# Values estimated by a neural network (not simulated directly)

ML-DFT-r2SCAN run on titanium (P6_3/mmc), dilute Ga impurity finished: ΔH_sol (elemental solute reference) = -1.15 eV
ML-DFT-HSE06 run on amorphous As29Ge15Ga14Te34Se8 (remark: a learned potential made the glass) finished: estimated band gap excluding tail states = 1.54 eV
ML-DD-RSH-CAM with spin-orbit coupling run on Ti3NbIn3S13 (R3) finished: estimated band gap = 1.23 eV
ML-DFT-r2SCAN run on Sc8TeRu6Se (P4/mmm) finished: ħω_p = 3.98 eV
ML-r2SCAN+rVV10 with HSE06 band edges run on fcc platinum(100) on an orthorhombic distrontium silicide (001) substrate, fit 2 (remark: this method failed a lab check) finished: n-type Schottky barrier height = 0.49 eV
ML-r2SCAN+rVV10 run on YLu3Te6 (P-31c) finished: bulk modulus = 34.2 GPa
an ML model of a dielectric-dependent hybrid with spin–orbit coupling run on interface of BiGaO3 with lead titanate grown on SrTiO3(001) (remark: this method failed a lab check) finished: conduction band offset Ec(PbTiO3) − Ec(BiGaO3) = -0.51 eV
ML-DFT-r2SCAN run on Zr5AsTe5 (R3m) finished: resistivity ρ at 300 K = 104 μΩ-cm
an ML model of a dielectric-dependent hybrid with spin–orbit coupling run on interface of sodium niobate with lanthanum gallate grown on PrScO3(001) (remark: this method failed a lab check) finished: conduction band offset Ec(LaGaO3) − Ec(NaNbO3) = 2.14 eV
ML-r2SCAN+rVV10 with HSE06 band edges run on tetragonal tungsten disilicide (101) on a β-SiB3(110) substrate (remark: this method failed a lab check) finished: n-type Schottky barrier height = 0.95 eV
ML-DFT-r2SCAN run on YSc4N5 (P-3m1) finished: me* = 0.29 m_e
ML-r2SCAN+rVV10 run on R-3m Sr3V2O8(0001) on F-43m InAs(110), fit 2 (remark: this method failed a lab check) finished: W_sep = 0.40 J/m^2
an ML model of the study of a defect (r2SCAN+rVV10, against HSE06's band edges) run on ordered Sb2Te2.25S0.75 (P-1), chromium interstitial (remark: further charges may be stable) finished: defect formation enthalpy at mid-gap EF under the growth conditions most favourable to the defect = 1.28 eV
ML-r2SCANh run on RbFeO2 (P63/mmc) (remark: without LO-TO splitting) finished: highest phonon wavenumber at q = 0 (without LO–TO splitting) = 650 cm⁻¹
ML-DFT-r2SCAN run on Ba4Po2As2Se7 (Fm-3m) finished: clamped-ion permittivity ε∞ computed with the r2SCAN functional = 9.1
ML-r2SCAN+rVV10 run on TeSe (P3_221), 300 K finished: κ_lat without phonon-isotope scattering = 1.57 W m-1 K-1